Surrogate-model predictions

With estimated r²SCAN+rVV10, we obtain for Ta(110)/Ba3V2O8(01-12) (remark: this method failed a lab check: work of separation) an interface separation energy of 1.29 J m-2.
With estimated r²SCAN+rVV10, we obtain for Bi2Te2Se(0001)/GaP(110) an interface separation energy of 0.29 J m-2.
Calculations on Mo5Si3(110)/Nb3Se4(10-10) with estimated r²SCAN+rVV10 yield an interface separation energy of 1.92 J m-2.
Calculations on TbHg(111)/Ta2N(0001) with estimated r²SCAN+rVV10 yield an interface separation energy of 3.59 J m-2.
With estimated r²SCAN+rVV10, we obtain for NbB2(0001)/TaMoN(001) an interface separation energy of 3.12 J m-2.
With estimated r²SCAN+rVV10, we obtain for Au(110)/ZnSiO3(010) (remark: this method failed a lab check: work of separation) an interface separation energy of 0.77 J m-2.
Calculations on Pt3Sn(111) on a HfSiO4(101) substrate with estimated r²SCAN+rVV10 (remark: this method failed a lab check: a work of adhesion's change between two substrates) yield a work of interfacial separation per unit area of 1.31 J m-2.
With estimated r²SCAN+rVV10, we obtain for RuGe(100)/CaHBr(001) an interface separation energy of 0.33 J m-2.
Calculations on MgCu2(111)/InP(110) with estimated r²SCAN+rVV10 (remark: this method failed a lab check: work of separation) yield an interface separation energy of 1.76 J m-2.
Calculations on Mo2N(001)/PtSi(100) with estimated r²SCAN+rVV10 yield an interface separation energy of 3.15 J m-2.
With estimated r²SCAN+rVV10, we obtain for R-3c Zr3O(10-11) on P21/c Pd7Se2(001) an interface separation energy of 4.28 J m-2.
With estimated r²SCAN+rVV10, we obtain for cubic HfO2(110)/CdSnAs2(110) an interface separation energy of 0.9 J m-2.
Calculations on Fm-3m Al(110) on P63/mmc PtSb(10-10) with estimated r²SCAN+rVV10 yield an interface separation energy of 1.74 J m-2.
Calculations on Rh(111) on a LiGaO2(100) substrate with estimated r²SCAN+rVV10 (remark: this method failed a lab check: a work of adhesion's change between two substrates) yield a work of interfacial separation per unit area of 2.07 J m-2.
With estimated r²SCAN+rVV10, we obtain for Pb(100)/Ca3SnO(100) (remark: this method failed a lab check: work of separation) an interface separation energy of 0.8 J m-2.
With estimated r²SCAN+rVV10, we obtain for Sr2TiO4(001)/K2PdCl4(111) an interface separation energy of 0.31 J m-2.
Calculations on Ti5Si3(0001)/YOF(0001) with estimated r²SCAN+rVV10 (remark: this method failed a lab check: work of separation) yield an interface separation energy of 0.85 J m-2.
Calculations on Pd4Se(100)/V(110) with estimated r²SCAN+rVV10 yield an interface separation energy of 4.92 J m-2.
Calculations on Pnma Ru2Si(100) on P-4m2 AlInP2(100) [zincblende (110)] with estimated r²SCAN+rVV10 (remark: this method failed a lab check: work of separation) yield an interface separation energy of 3.26 J m-2.
Calculations on Zr3Ge(100)/VTc(100) with estimated r²SCAN+rVV10 yield an interface separation energy of 4.81 J m-2.
With estimated r²SCAN+rVV10, we obtain for Nb3Au(111)/Ti5Si3(0001) an interface separation energy of 4.45 J m-2.
With estimated r²SCAN+rVV10, we obtain for Ti2InN(0001)/SiC2N4(111) (remark: this method failed a lab check: work of separation) an interface separation energy of 2.44 J m-2.
Calculations on Cmcm Pd3Te2(010) on Pm-3m CsBr(100) with estimated r²SCAN+rVV10 (remark: this method failed a lab check: work of separation) yield an interface separation energy of 0.41 J m-2.
With estimated r²SCAN+rVV10, we obtain for Fm-3m LaH2(111) on R-3m RbLuSe2(0001) (remark: this method failed a lab check: work of separation) an interface separation energy of 0.17 J m-2.